Estimated by a model fitted to DFT

- AsGa, complex formed by a Zn atom occupying a Ga lattice site and an I atom occupying an As lattice site: estimated HSE06 hybrid DFT binding energy for neutral defects (> 0 is attractive) 2.08 eV
- HfZrO4 [Pc], P on Zr's site next to interstitial F, an ordered alloy: ML-estimated HSE06 hybrid DFT (remark: shallow levels aren't counted) E<sub>CBM</sub> - E(0/-2) 1.11 eV
- beta-N<sub>4</sub>Si<sub>3</sub> [No. 176], complex formed by a K interstitial and a Si-on-N antisite defect: ML-estimated HSE06 hybrid DFT binding energy for (Si<sub>N</sub>–K<sub>i</sub>)′′ formed from Si<sub>N</sub>′ + K<sub>i</sub>′ (> 0 is attractive) 0.53 eV
- monoclinic O<sub>2</sub>Zr, complex formed by a W atom occupying a Zr lattice site and a C atom occupying a Zr lattice site: surrogate HSE06 hybrid DFT binding energy for (C<sub>Zr</sub>–W<sub>Zr</sub>)<sup>••••</sup> formed from C<sub>Zr</sub><sup>••</sup> + W<sub>Zr</sub><sup>••</sup> (> 0 is attractive) 0.24 eV
- BN [F-43m], Mg on B's site next to P on B's site: estimated HSE06 hybrid DFT binding energy for (Mg<sub>B</sub>–P<sub>B</sub>)′ formed from Mg<sub>B</sub>′ + P<sub>B</sub><sup>×</sup> (> 0 is attractive) 0.66 eV
- 4H-CSi, complex formed by a Zn atom occupying a C lattice site and a B atom occupying a C lattice site: ML-predicted HSE06 hybrid DFT (remark: shallow levels aren't counted) E(-1/-2) - E<sub>VBM</sub> 1.87 eV
- zircon-type HfO<sub>4</sub>Si, complex formed by an Y atom occupying a Hf lattice site and an In atom occupying a Hf lattice site: estimated HSE06 hybrid DFT (remark: shallow levels aren't counted) E(+1/0) - E<sub>VBM</sub> 0.11 eV
- rhombohedral LaAlO3 [R-3c], C on O's site next to a vacancy of O: ML-HSE06 hybrid DFT binding energy for E<sub>F</sub> = E<sub>v</sub> + E<sub>g</sub>/2 (> 0 is attractive) 0.81 eV
- MgO, complex formed by a H interstitial and a Fe atom occupying a Mg lattice site: estimated HSE06 hybrid DFT binding energy for (Fe<sub>Mg</sub>–H<sub>i</sub>)<sup>•</sup> formed from Fe<sub>Mg</sub><sup>×</sup> + H<sub>i</sub><sup>•</sup> (> 0 is attractive) 0.78 eV
- Cu2O [Pn-3m], Au migration by the interstitial mechanism, cuprite, charge +1: estimated r2SCAN meta-GGA migration barrier 0.68 eV
- InGaZnO4 [P2/m], Al on Ga's site next to Y on In's site, an ordered alloy: ML-HSE06 hybrid DFT (remark: shallow levels aren't counted) E(+1/0) - E<sub>VBM</sub> 0.03 eV
- Si, complex formed by a vanadium interstitial and Zn on a lattice site: ML-HSE06 hybrid DFT (remark: shallow levels aren't counted) E(+1/0) - E<sub>VBM</sub> 0.44 eV
- monoclinic Ga<sub>2</sub>O<sub>3</sub>, complex formed by a native O interstitial and a Mo atom occupying a Ga lattice site: ML-predicted HSE06 hybrid DFT binding energy for (Mo<sub>Ga</sub>–O<sub>i</sub>)<sup>•</sup> formed from Mo<sub>Ga</sub><sup>•</sup> + O<sub>i</sub><sup>×</sup> (> 0 is attractive) 0.98 eV
- Al<sub>2</sub>O<sub>3</sub> [No. 12], As hopping between interstitial positions, θ-phase, neutral: ML-estimated r2SCAN meta-GGA migration barrier 0.21 eV
- GaN, complex formed by an O interstitial and a native N interstitial: surrogate HSE06 hybrid DFT binding energy for (N<sub>i</sub>–O<sub>i</sub>)<sup>×</sup> formed from N<sub>i</sub><sup>×</sup> + O<sub>i</sub><sup>×</sup> (> 0 is attractive) 1.19 eV
- zinc-blende GaP [F-43m], Zn on Ga's site next to interstitial Fe: estimated HSE06 hybrid DFT binding energy for neutral defects (> 0 is attractive) 1.74 eV
- A-type La<sub>2</sub>O<sub>3</sub>, complex formed by an O vacancy defect and a Cl atom occupying an O lattice site: estimated HSE06 hybrid DFT (remark: shallow levels aren't counted) E(-2/-3) - E<sub>VBM</sub> 5.14 eV
- bixbyite In<sub>2</sub>O<sub>3</sub> [No. 206], complex formed by a Nb atom occupying an In lattice site and an As atom occupying an O lattice site: ML-HSE06 hybrid DFT binding energy for (As<sub>O</sub>–Nb<sub>In</sub>)<sup>•••••••</sup> formed from As<sub>O</sub><sup>•••••</sup> + Nb<sub>In</sub><sup>••</sup> (> 0 is attractive) -2.37 eV
- molybdenite (MoS<sub>2</sub>) [No. 194], complex formed by a Sr atom occupying a Mo lattice site and a Mg atom occupying a Mo lattice site: surrogate HSE06 hybrid DFT (remark: shallow levels aren't counted) E(-2/-3) - E<sub>VBM</sub> 1.16 eV
- monoclinic HfO<sub>2</sub>, complex formed by a N interstitial and a Sc atom occupying a Hf lattice site: ML-predicted HSE06 hybrid DFT (remark: shallow levels aren't counted) E(+1/0) - E<sub>VBM</sub> 2.31 eV
- wurtzite AlN [P63mc], Ba on Al's site next to Mn on Al's site: surrogate HSE06 hybrid DFT (remark: shallow levels aren't counted) E(+2/+1) - E<sub>VBM</sub> 0.58 eV
- Ge, complex formed by Si on a lattice site and Pd on a lattice site: ML-predicted HSE06 hybrid DFT binding energy for (Pd<sub>Ge</sub>–Si<sub>Ge</sub>)<sup>×</sup> formed from Pd<sub>Ge</sub><sup>×</sup> + Si<sub>Ge</sub><sup>×</sup> (> 0 is attractive) 0.07 eV
- O<sub>2</sub>Sn [No. 136], Ta hopping between interstitial positions, rutile, +4 charge state: ML-r2SCAN meta-GGA migration barrier 1.33 eV
- GeO2 [P42/mnm], C migration by the interstitial mechanism, rutile, charge 0: surrogate r2SCAN meta-GGA migration barrier 1.79 eV
- SZn [No. 216], Al hopping between interstitial positions, zinc-blende, +3 charge state: ML-estimated r2SCAN meta-GGA migration barrier 1.57 eV
- ordered In<sub>0.5</sub>Ga<sub>0.5</sub>As [No. 115], Cr hopping between interstitial positions, ordered zinc-blende, +2 charge state: surrogate HSE06 hybrid DFT migration barrier 0.68 eV
- 2H-Se<sub>2</sub>W, complex formed by a N interstitial and a S atom occupying a Se lattice site: ML-HSE06 hybrid DFT (remark: shallow levels aren't counted) E(+2/+1) - E<sub>VBM</sub> 0.1 eV
- wurtzite ZnO [P63mc], Ca on Zn's site next to F on O's site: surrogate HSE06 hybrid DFT binding energy for neutral defects (> 0 is attractive) 0.21 eV
- 2H-WS2 [P63/mmc], Zr on W's site next to a vacancy of W: estimated HSE06 hybrid DFT (remark: shallow levels aren't counted) E<sub>CBM</sub> - E(0/-1) 1.44 eV
- TiC [Fm-3m], Br migration by the vacancy mechanism, rock-salt, on C's site, paired with a vacancy of C: ML-r2SCAN meta-GGA migration barrier 4.23 eV
- InP, complex formed by a Be atom occupying an In lattice site and an Al atom occupying an In lattice site: ML-HSE06 hybrid DFT binding energy for (Al<sub>In</sub>–Be<sub>In</sub>)′ formed from Al<sub>In</sub><sup>×</sup> + Be<sub>In</sub>′ (> 0 is attractive) -0.06 eV
- ceria (CeO<sub>2</sub>) [No. 225], complex formed by a Zn atom occupying a Ce lattice site and a Zn atom occupying a Ce lattice site: estimated HSE06 hybrid DFT (remark: shallow levels aren't counted) acceptor ionization energy (0/-1) 1.14 eV